Sc2SiSn2Rh3Au (space group P4/mmm, tetragonal) was studied in ML-r2SCAN meta-GGA, where its interband ε2 (0.5 eV) equals 43.6.

Y3PdAg2 (space group P4/mmm) was studied in ML-r2SCAN meta-GGA, where its widest phonon gap equals 1 cm-1.